Surrogate-model predictions for real and hypothetical materials (not first-principles results)

compound, space group, system, method, result
Pd4PbSnBi2, Cm, (11-1) surface, ML-r2SCAN, electron work function 4.23 eV
Na5PdSr3(11-21), P-62m, -, ML-r2SCAN, γ_surf 0.30 J/m^2
PSY2, R-3m, -, ML-r2SCAN+rVV10, shear elastic modulus 64 GPa
Cu5N2Sr, Immm, -, ML-r2SCAN, shear elastic modulus 40.4 GPa